Q: What does ML-PBEsol give for rhombohedral La4Ru12Ir3As49 in #148?
A: The shear modulus G is 86 GPa.

Task: estimate the ML-r2SCAN result for hexagonal Ag2Bi3 in #194.
Answer: shear modulus G 11.3 GPa

Q: What does ML-r²SCAN+rVV10 give for cubic Sc3Zn2In3N8 in #215?
A: The shear modulus G is 42.3 GPa.

Task: estimate the ML-r2SCAN result for tetragonal NbMoMnB2 in #127.
Answer: shear modulus G 179 GPa

Task: estimate the ML-r²SCAN+rVV10 result for Zn4Pt2AlSi in P-6m2.
Answer: shear modulus G 62 GPa

Task: estimate the ML-r2SCAN result for orthorhombic palladium tetrafluoride (PdF4) in #69.
Answer: shear modulus G 18.6 GPa

Q: What does ML-r²SCAN+U give for FeP2O4 in P42/mbc?
A: The shear modulus G is 29.4 GPa.

Q: What does ML-r²SCAN+rVV10 give for Mn2Sr4Hg3As6 in Pc?
A: The shear modulus G is 26.2 GPa.

Task: estimate the ML-r2SCAN result for hexagonal tricopper antimonide (Cu3Sb) in #185.
Answer: shear modulus G 26.1 GPa

Task: estimate the ML-r2SCAN result for cubic Ni3ZnP in #221.
Answer: shear modulus G 47.7 GPa

Q: What does ML-r2SCAN give for HfRuGe2 in Pbam?
A: The shear modulus G is 90 GPa.

Task: estimate the ML-r2SCAN result for TaTi8NbZn12 in Cmmm.
Answer: shear modulus G 57 GPa

Task: estimate the ML-r2SCAN result for tetragonal CaYNi2Ge6 in #107.
Answer: shear modulus G 44.2 GPa

Q: What does ML-r2SCAN give for cubic BiPtGe in #198?
A: The shear modulus G is 30.6 GPa.

Q: What does ML-r2SCAN give for Zr6Os7Ga16 in Fm-3m?
A: The shear modulus G is 62 GPa.

Task: estimate the ML-r2SCAN result for Ac3Au3Sb4 in I-43d.
Answer: shear modulus G 37.0 GPa